Estimates from a network trained on simulations for real and hypothetical materials (not first-principles results)

Calculations on Pt at the Y position (Pt_Y) in X1-Y₂SiO₅ (optimal growth conditions for forming the defect) with ML-r2SCAN with HSE06 band edges (remark: further charges may be stable) yield a defect formation energy E^f for a mid-gap Fermi level of 1.90 eV. Calculations on a Zn vacancy (V_Zn) in tetragonal ZnCaO₂ (I4₁/amd, #141) (optimal growth conditions for forming the defect) with ML-r2SCAN with HSE06 band edges (remark: further charges may be stable) yield a defect formation energy E^f for a mid-gap Fermi level of 0.85 eV. With an ML model of the study of a defect (r2SCAN+rVV10, against HSE06's band edges), we obtain for Y at the Cd position (Y_Cd) in tetragonal ordered Cd₀.₇₅Zn₀.₂₅Te (I4̄2m, #121) (remark: further charges may be stable) a defect formation energy at mid-gap under the most favorable growth conditions of 1.01 eV. With ML-r2SCAN+rVV10 with HSE06 band edges, we obtain for La at the Sr position (La_Sr) in cubic Sr₂In₂S₃ (I2₁3, #199) (optimal growth conditions for forming the defect) (remark: further charges may be stable) a defect formation energy E^f for a mid-gap Fermi level of 0.36 eV. Calculations on a N interstitial (Nᵢ) in hexagonal BeO (P6₃mc, #186) with an ML model of the study of a defect (r2SCAN, against HSE06's band edges) (remark: further charges may be stable) yield a defect formation energy at mid-gap under the most favorable growth conditions of 7.59 eV. Calculations on F at the Se position (F_Se) in monoclinic AsSe₂ (C2/m, #12) (optimal growth conditions for forming the defect) with ML-r2SCAN+rVV10 with HSE06 band edges (remark: further charges may be stable) yield a defect formation energy E^f for a mid-gap Fermi level of 0.68 eV. With ML-r2SCAN with HSE06 band edges, we obtain for an O vacancy (V_O) in orthorhombic SrSi₂O₅ (Pbam, #55) (optimal growth conditions for forming the defect) (remark: further charges may be stable) a defect formation energy E^f for a mid-gap Fermi level of 0.83 eV. Calculations on a Br self-interstitial (Brᵢ) in rhombohedral ordered MgBr₀.₅Cl₁.₅ (R3̄m, #166) (optimal growth conditions for forming the defect) with ML-r2SCAN+rVV10 with HSE06 band edges (remark: further charges may be stable) yield a defect formation energy E^f for a mid-gap Fermi level of 3.61 eV. With ML-r2SCAN with HSE06 band edges, we obtain for a Li self-interstitial (Liᵢ) in rhombohedral LiGdSe₂ (R3̄m, #166) (optimal growth conditions for forming the defect) (remark: further charges may be stable) a defect formation energy E^f for a mid-gap Fermi level of -0.40 eV. Calculations on B on Ge's site in Ge3N4 (P31c) with an ML model of the study of a defect (r2SCAN, against HSE06's band edges) (remark: further charges may be stable) yield a defect formation energy at mid-gap under the most favorable growth conditions of 1.67 eV. With ML-r2SCAN with HSE06 band edges, we obtain for As at the S position (As_S) in β-LaS₂ (optimal growth conditions for forming the defect) (remark: further charges may be stable) a defect formation energy E^f for a mid-gap Fermi level of 1.00 eV. Calculations on a H interstitial (Hᵢ) in monoclinic Ti₃SnO₈ (P2, #3) with an ML model of the study of a defect (r2SCAN, against HSE06's band edges, with one trapped carrier's self-interaction removed) (remark: further charges may be stable) yield a defect formation energy at mid-gap under the most favorable growth conditions of -0.56 eV. Calculations on O at the S position (O_S) in orthorhombic ZnSrS₂ (Pmn2₁, #31) (optimal growth conditions for forming the defect) with ML-r2SCAN+rVV10 with HSE06 band edges (remark: further charges may be stable) yield a defect formation energy E^f for a mid-gap Fermi level of 0.86 eV. Calculations on N at the O position (N_O) in orthorhombic KNdMo₂O₈ (Pbcn, #60) (optimal growth conditions for forming the defect) with ML-r2SCAN with HSE06 band edges (remark: further charges may be stable) yield a defect formation energy E^f for a mid-gap Fermi level of 2.77 eV. With ML-r2SCAN with HSE06 band edges, we obtain for a Sn vacancy (V_Sn) in monoclinic CuScSnTe₃ (P2₁/m, #11) (optimal growth conditions for forming the defect) (remark: further charges may be stable) a defect formation energy E^f for a mid-gap Fermi level of -0.33 eV. Calculations on Ge vacancy in Sn4GeSi3 (P-43m) (in the growth that favours it most) with ML-r2SCAN with HSE06 band edges (remark: further charges may be stable) yield a defect formation energy E^f for a mid-gap Fermi level of 2.53 eV. Calculations on Mg on In's site in InSe (P63/mmc) with an ML model of the study of a defect (r2SCAN+rVV10, against HSE06's band edges) (remark: further charges may be stable) yield a defect formation energy at mid-gap under the most favorable growth conditions of 1.01 eV. Calculations on Ga at the Ge position (Ga_Ge) in monoclinic Rb₂GeB₄O₉ (P2₁, #4) (optimal growth conditions for forming the defect) with ML-r2SCAN with HSE06 band edges (remark: further charges may be stable) yield a defect formation energy E^f for a mid-gap Fermi level of 0.24 eV. Calculations on F at the Te position (F_Te) in monoclinic Cu₂CdGeTeSe₃ (Cm, #8) (optimal growth conditions for forming the defect) with ML-r2SCAN+rVV10 with HSE06 band edges (remark: further charges may be stable) yield a defect formation energy E^f for a mid-gap Fermi level of 1.31 eV. With ML-r2SCAN+rVV10 with HSE06 band edges, we obtain for Zn at the Pb position (Zn_Pb) in tetragonal PbO (P4/nmm, #129) (optimal growth conditions for forming the defect) (remark: further charges may be stable) a defect formation energy E^f for a mid-gap Fermi level of 1.06 eV. Calculations on a Ca-on-Ag antisite defect (Ca_Ag) in monoclinic Ag₂Ca₃Cl₈ (C2/m, #12) (optimal growth conditions for forming the defect) with ML-r2SCAN with HSE06 band edges (remark: further charges may be stable) yield a defect formation energy E^f for a mid-gap Fermi level of 1.14 eV. With ML-r2SCAN with HSE06 band edges, we obtain for W at the Nb position (W_Nb) in trigonal Ba₃ZnNb₂O₉ (P3̄m1, #164) (optimal growth conditions for forming the defect) (remark: further charges may be stable) a defect formation energy E^f for a mid-gap Fermi level of -1.51 eV. With ML-r2SCAN with HSE06 band edges, we obtain for S vacancy in Mg7Be8InS16 (P1) (in the growth that favours it most) (remark: further charges may be stable) a defect formation energy E^f for a mid-gap Fermi level of 2.06 eV. With ML-r2SCAN+rVV10 with HSE06 band edges, we obtain for N on S's site in Cd2SeS (P3m1) (in the growth that favours it most) (remark: further charges may be stable) a defect formation energy E^f for a mid-gap Fermi level of 2.95 eV.